| Compound | Space group | Theory | Remark | Result |
|---|---|---|---|---|
| Lu5MgSc5SiO18 | Cm | ML-DFT (r2SCAN) | - | shear modulus G 66 GPa |
| melt-quenched amorphous Al–B–Ge–P–O (13 at.% Al, 12.3 at.% B, 10.1 at.% Ge, 1.9 at.% P and 62.8 at.% O) | - | ML-r²SCAN+rVV10 | a learned potential made the glass | energy of formation from the elements -2.5 eV atom⁻¹ |
| orthorhombic silver aluminium oxide | Pna2<sub>1</sub> | ML-r²SCAN+rVV10 | - | estimated band gap E<sub>g</sub> 1.2 eV |
| crystalline PtTa/HfO<sub>2</sub>, interfacial oxygen 2 nm⁻² | - | ML-DFT (r2SCAN) | a learned potential made the glass; this method failed a lab check | effective metal work function 4.3 eV |